Surrogate-model predictions (not first-principles results):

We ran ML-r²SCAN with HSE06 band edges on interstitial oxygen in YMoB<sub>2</sub>O<sub>6</sub> (#148) (in the growth that favours it most) (remark: further charges may be stable) and found that its midgap formation energy is 1.4 eV.